Formula; Symmetry; Method; Result
Fr2NaLuBr6; Fm-3m, cubic; ML-r²SCAN+rVV10; hole effective mass mp* 1.85 m₀
C14H12Se6; C2/c, monoclinic; ML-r²SCAN+rVV10; electron band mass 2.13 m₀